Estimates from a network trained on simulations for known or invented materials

We ran ML-r²SCAN+rVV10 shifted to the HSE06 gap on C3F5N3O2 (space group Pna21) and found that its α at 589 nm (direct transitions only) is 0 per μm. We ran ML-r²SCAN+U+rVV10 shifted to the HSE06 gap on trigonal KCaCrI6 (space group P312) and found that its α at 589 nm (direct transitions only) is 1 per μm. When Na2Rh2PbSe6 (space group C2/m) is calculated with ML-r²SCAN shifted to the HSE06 gap, the α at 589 nm (direct transitions only) is 24 per μm. When rhombohedral SmZnPS (space group R-3m) is calculated with ML-r²SCAN shifted to the HSE06 gap, the α at 589 nm (direct transitions only) is 0 per μm.